Estimates, from a fitted model

Table. ML-estimated thermal conductivity k [W/(cm K)].
Nd2Ge2Se7 is 0.008
Tl0.4Cs0.6Cl is 0.0035
Li2CeTeO6 is 0.032
Sc2VF11 is 0.025
Rb2FeP5N6S is 0.036
As2NiZr2 is 0.068
Sm3Sc2Al3O12 is 0.037
NiW6O13 is 0.076
Rb6ZnGe2 is 0.0061
Cs3Bi2I3Br6 is 0.0021
Cs5GaS4 [P21/m] is 0.0064
LiCuSe is 0.020
Pb0.94Sn0.06S is 0.015
TaP2Cl4O16 is 0.022
H3CN2 is 0.040
NbCoMg is 0.12
Li0.89Ag0.11InSe2 is 0.023
La6SeO12 is 0.025
NaZnInS3 is 0.021
Cs0.25Rb0.75Cl is 0.011
Ho1.99Ni0.01O3 is 0.08
As3PbF17 is 0.010
CMo0.44Zr0.56 [Fm-3m, No. 225] is 0.23
CuF (cuprous fluoride) [F-43m, No. 216] is 0.021